Machine-learning estimates, not calculations

formula, symmetry, system, functional, remark, result
monoclinic HfO2, P2_1/c, As-vacancy pair (As_Hf–Va_O), estimated HSE06, shallow levels aren't counted, (+/0) defect level above the top of the valence band 3.83 eV
GaN, -, Ge-Cr pair (Ge_Ga–Cr_i), ML-predicted HSE06, -, "pairing energy (Ge_Ga[+] + Cr_i[0] -> (Ge_Ga–Cr_i)[+], > 0 is attractive) 0.2 eV"
zircon-type HfSiO4, -, La-P pair (La_Si–P_Si), ML-estimated HSE06, -, "pairing energy (La_Si[-] + P_Si[-] -> (La_Si–P_Si)[2-], > 0 is attractive) 0.15 eV"
4H-SiC, P63mc, B on C's site next to interstitial Cr, ML-predicted HSE06, shallow levels aren't counted, (2+/+) defect level below the bottom of the conduction band 2.88 eV
Si, -, K-Ni pair (K_Si–Ni_i), estimated HSE06, -, "pairing energy (neutral defects, > 0 is attractive) 0.94 eV"
m-ZrO2, -, W-C pair (W_Zr–C_i), ML-predicted HSE06, -, "pairing energy (W_Zr[0] + C_i[0] -> (W_Zr–C_i)[0], > 0 is attractive) 1.7 eV"
corundum (Al2O3), -, Sc-vacancy pair (Sc_Al–Va_Al), ML-estimated HSE06, -, "pairing energy (Sc_Al[0] + Va_Al[-] -> (Sc_Al–Va_Al)[-], > 0 is attractive) 0.68 eV"
GaAs, -, Se-vacancy pair (Se_As–Va_As), ML-HSE06, -, "pairing energy (Se_As[+] + Va_As[+] -> (Se_As–Va_As)[2+], > 0 is attractive) -0.04 eV"
HfZrO4, Pc, "K on Zr's site next to Ta on Zr's site, an ordered alloy", estimated HSE06, shallow levels aren't counted, (3+/2+) defect level above the top of the valence band 0.35 eV
InP, -, "migration of the Al_In–Va_In pair, -3 charge state", ML-estimated HSE06, -, migration barrier 2.31 eV